compound & space group & functional & refractive index at 589 nm (along c) \\
\hline
Li4MnN3 & C2/c & ML-r²SCAN shifted to the HSE06 gap & 2.6 \\
B5 Cu1 F3 O7 & Cmc21, orthorhombic & ML-r²SCAN shifted to the HSE06 gap & 1.5 \\
AlBeP$_{2}$H$_{4}$O$_{8}$F & P$\bar{1}$ & ML-r²SCAN shifted to the HSE06 gap & 1.5 \\
AgNaKPS$_{4}$ & C2/c & ML-r²SCAN+rVV10 shifted to the HSE06 gap & 2.2 \\
Sb$_{2}$O$_{4}$S & P$\bar{4}$m2 & ML-r²SCAN shifted to the HSE06 gap+SOC & 2.3 \\
CaBa$_{2}$Br$_{6}$ & P4$_{2}$/mnm & ML-r²SCAN+rVV10 shifted to the HSE06 gap & 1.8 \\
Ta$_{2}$Zr$_{2}$Gd$_{2}$SrSe$_{2}$O$_{11}$ & I4/mmm & ML-r²SCAN shifted to the HSE06 gap & 2.4 \\
HfSnSbF11 & C2/m & ML-r²SCAN shifted to the HSE06 gap & 1.7 \\
IrSnK$_{4}$O$_{6}$ & P2 & ML-r²SCAN shifted to the HSE06 gap & 1.9 \\
tantalum oxytrifluoride (TaOF$_{3}$) & P$\bar{4}$2$_{1}$m & ML-r²SCAN+rVV10 shifted to the HSE06 gap & 1.8 \\
Bi$_{2}$SrSe$_{4}$ & Cmcm & ML-r²SCAN shifted to the HSE06 gap+SOC & 4.4 \\
AlCuAg$_{2}$F$_{7}$ & Imma & ML-r²SCAN+U shifted to the HSE06 gap & 1.6 \\